# Neural-network predictions for possibly hypothetical materials

Crystal & Functional & Remark & Predicted optical band gap E_g from the Tauc plot [eV] \\
\hline
amorphous Ta65Fe28Al7 oxide & ML-r²SCAN with HSE06's shift & a learned potential made the glass; this method failed a lab check & 4.44 \\